GaTaO4 (gallium tantalate) in P2/c, monoclinic, Cl_O, defect formation energy minimized over growth conditions
functional: ML-r2SCAN with HSE06 band edges
remark: further charges may be stable
formation energy with the Fermi level at midgap: 1.45 eV